Neural-network predictions for known or invented materials (not first-principles results):

## Ta2Ni in contact with GaP (001)
ML-r2SCAN with HSE06 band edges results
remark: this method failed a lab check
n-SBH: 1.17 eV

## VPt2 on Ge(001)
ML-r2SCAN with HSE06 band edges results
remark: this method failed a lab check
n-SBH: 0.66 eV

## NbIr3 in contact with GaN (0001)
ML-r2SCAN with HSE06 band edges results
remark: this method failed a lab check
n-SBH: 1.65 eV

## CoSn2 in contact with diamond (110)
ML-r2SCAN with HSE06 band edges results
remark: this method failed a lab check
n-SBH: 4.18 eV

## SrSi in contact with AlGaN2 (0001)
ML-r2SCAN with HSE06 band edges results
remark: this method failed a lab check
n-SBH: 0.57 eV

## TiCu in contact with ZnO (000-1)
ML-r2SCAN with HSE06 band edges results
remark: this method failed a lab check
n-SBH: -0.02 eV

## Ti5Si3 in contact with O-terminated diamond (110)
ML-r2SCAN with HSE06 band edges results
remark: this method failed a lab check
n-SBH: 3.17 eV

## Cu3Se2 in contact with GaN (0001)
ML-r2SCAN with HSE06 band edges results
remark: this method failed a lab check
n-SBH: 0.52 eV

## Nb4N5 in contact with Ga2AsSb (001)
ML-r2SCAN with HSE06 band edges results
remark: this method failed a lab check
n-SBH: 0.22 eV

## La3In in contact with H-terminated diamond (001)
ML-r2SCAN with HSE06 band edges results
remark: this method failed a lab check
n-SBH: 3.68 eV

## YPt3 in contact with H-terminated diamond (111)
ML-r2SCAN with HSE06 band edges results
remark: this method failed a lab check
n-SBH: 4.24 eV

## Cd on GaN(000-1)
ML-r2SCAN with HSE06 band edges results
remark: this method failed a lab check
n-SBH: 2.14 eV

## ScAs in contact with GaN (000-1)
ML-r2SCAN with HSE06 band edges results
remark: this method failed a lab check
n-SBH: 0.48 eV

## Sc5Sn3 in contact with F-terminated diamond (001)
ML-r2SCAN with HSE06 band edges results
remark: this method failed a lab check
n-SBH: 0.48 eV

## Hf5Sn3 in contact with F-terminated diamond (111)
ML-r2SCAN with HSE06 band edges results
remark: this method failed a lab check
n-SBH: 0.44 eV

## CuAl in contact with GaSb (001)
ML-r2SCAN with HSE06 band edges results
remark: this method failed a lab check
n-SBH: 0.31 eV

## NbAu2 in contact with Si (001)
ML-r2SCAN with HSE06 band edges results
remark: this method failed a lab check
n-SBH: 0.52 eV

## Y5Ge3 on 6H-SiC(0001)
ML-r2SCAN with HSE06 band edges results
remark: this method failed a lab check
n-SBH: 0.83 eV

## Mo2B in contact with Ge (110)
ML-r2SCAN with HSE06 band edges results
remark: this method failed a lab check
n-SBH: 0.49 eV

## NiSi2 in contact with GaN (000-1)
ML-r2SCAN with HSE06 band edges results
remark: this method failed a lab check
n-SBH: 0.06 eV

## OsB2 in contact with AlGaAs2 (001)
ML-r2SCAN with HSE06 band edges results
remark: this method failed a lab check
n-SBH: 0.84 eV

## ScRh3 on CdSe(000-1)
ML-r2SCAN with HSE06 band edges results
remark: this method failed a lab check
n-SBH: -0.05 eV

## Yb3Ge5 in contact with AlGaN2 (0001)
ML-r2SCAN with HSE06 band edges results
remark: this method failed a lab check
n-SBH: 1.62 eV

## Mg2Au in contact with O-terminated diamond (111)
ML-r2SCAN with HSE06 band edges results
remark: this method failed a lab check
n-SBH: 4.15 eV